1. O6PdV2 [#136]: ML-r2SCAN+U logarithmic volume derivative of the magnetic moment 1.04